# Values estimated by a neural network

With an ML model of a learned potential, we obtain for melt-quenched amorphous Si$_{0.65}$Y$_{0.35}$O$_{x}$N$_{y}$ (N/(N+O) = 0.39) a density of 3.7 g/cm³.
With an ML model of a learned potential, we obtain for melt-quenched amorphous Al$_{0.56}$Ta$_{0.34}$Si$_{0.1}$O$_{1.89}$ a density of 4.7 g/cm³.
Calculations on melt-quenched amorphous Ge$_{0.79}$Ti$_{0.21}$O$_{2}$ with an ML model of a learned potential yield a density of 3.3 g/cm³.
With an ML model of a learned potential, we obtain for melt-quenched amorphous Si$_{0.35}$Al$_{0.34}$Y$_{0.31}$O$_{x}$N$_{y}$ (N/(N+O) = 0.23) a density of 3.7 g/cm³.
With an ML model of a learned potential, we obtain for melt-quenched amorphous La$_{0.55}$Si$_{0.3}$Mg$_{0.09}$Ti$_{0.06}$O$_{1.635}$ a density of 5.0 g/cm³.
With an ML model of a learned potential, we obtain for melt-quenched amorphous La$_{0.53}$Ga$_{0.25}$Mg$_{0.17}$Ti$_{0.05}$O$_{x}$N$_{y}$ (N/(N+O) = 0.23) a density of 5.3 g/cm³.
With an ML model of a learned potential, we obtain for melt-quenched amorphous Si$_{0.48}$Sr$_{0.3}$Ba$_{0.13}$Y$_{0.09}$O$_{1.525}$ a density of 3.8 g/cm³.
Calculations on melt-quenched amorphous As$_{21}$Ge$_{18}$S$_{61}$ with an ML model of a learned potential yield a density of 2.7 g/cm³.
Calculations on melt-quenched amorphous Si$_{0.76}$Al$_{0.24}$O$_{x}$N$_{y}$ (N/(N+O) = 0.07) with an ML model of a learned potential yield a density of 2.4 g/cm³.
With an ML model of a learned potential, we obtain for a-Sb$_{6}$Sc$_{72}$Si$_{22}$ a density of 3.7 g/cm³.
Calculations on melt-quenched amorphous Ga$_{12}$Ge$_{22}$S$_{66}$ with an ML model of a learned potential yield a density of 2.7 g/cm³.
Calculations on amorphous Ge38Sb17Se28S17 with an ML model of a learned potential yield a density of 4.6 g/cm³.
Calculations on melt-quenched amorphous Si$_{0.91}$Al$_{0.09}$O$_{1.955}$ with an ML model of a learned potential yield a density of 2.2 g/cm³.
With an ML model of a learned potential, we obtain for melt-quenched amorphous Sr$_{0.39}$Mg$_{0.35}$Si$_{0.26}$O$_{1.26}$ a density of 3.6 g/cm³.
Calculations on melt-quenched amorphous Si$_{0.68}$Sc$_{0.26}$Ta$_{0.06}$O$_{x}$N$_{y}$ (N/(N+O) = 0.17) with an ML model of a learned potential yield a density of 3.1 g/cm³.
With an ML model of a learned potential, we obtain for melt-quenched amorphous Si$_{0.54}$Y$_{0.35}$Mg$_{0.11}$O$_{x}$N$_{y}$ (N/(N+O) = 0.09) a density of 3.6 g/cm³.
Calculations on melt-quenched amorphous Si$_{0.47}$Ti$_{0.32}$Y$_{0.21}$O$_{1.895}$ with an ML model of a learned potential yield a density of 3.4 g/cm³.
With an ML model of a learned potential, we obtain for melt-quenched amorphous Si$_{0.66}$Ta$_{0.34}$O$_{x}$N$_{y}$ (N/(N+O) = 0.12) a density of 4.0 g/cm³.
With an ML model of a learned potential, we obtain for amorphous Si78Al16Sr6 oxynitride with 6% N a density of 2.5 g/cm³.
Calculations on melt-quenched amorphous La$_{0.49}$Si$_{0.37}$Sr$_{0.1}$Sc$_{0.04}$O$_{x}$N$_{y}$ (N/(N+O) = 0.15) with an ML model of a learned potential yield a density of 4.9 g/cm³.
Calculations on amorphous Al48La30Sc16As6 oxide with an ML model of a learned potential yield a density of 4.4 g/cm³.
With an ML model of a learned potential, we obtain for melt-quenched amorphous Al$_{0.55}$Si$_{0.45}$O$_{x}$N$_{y}$ (N/(N+O) = 0.29) a density of 2.8 g/cm³.
Calculations on melt-quenched amorphous Sb$_{24}$Se$_{58}$Si$_{18}$ with an ML model of a learned potential yield a density of 4.2 g/cm³.
Calculations on melt-quenched amorphous Ge$_{39}$S$_{35}$Si$_{26}$ with an ML model of a learned potential yield a density of 3.2 g/cm³.
With an ML model of a learned potential, we obtain for amorphous As66Al34 oxynitride with 20% N a density of 3.7 g/cm³.
Calculations on melt-quenched amorphous Al$_{0.47}$La$_{0.34}$Si$_{0.19}$O$_{1.595}$ with an ML model of a learned potential yield a density of 4.2 g/cm³.
Calculations on melt-quenched amorphous As$_{27}$S$_{56}$Si$_{17}$ with an ML model of a learned potential yield a density of 2.4 g/cm³.
With an ML model of a learned potential, we obtain for amorphous Al64Y36 oxide a density of 3.9 g/cm³.
Calculations on amorphous Al73Ti23Si4 oxide with an ML model of a learned potential yield a density of 3.3 g/cm³.
With an ML model of a learned potential, we obtain for melt-quenched amorphous La$_{0.57}$Si$_{0.43}$O$_{x}$N$_{y}$ (N/(N+O) = 0.23) a density of 5.1 g/cm³.
With an ML model of a learned potential, we obtain for melt-quenched amorphous Al$_{0.44}$Si$_{0.43}$Ti$_{0.13}$O$_{1.78}$ a density of 2.6 g/cm³.
Calculations on melt-quenched amorphous Si$_{0.97}$Al$_{0.03}$O$_{x}$N$_{y}$ (N/(N+O) = 0.37) with an ML model of a learned potential yield a density of 2.6 g/cm³.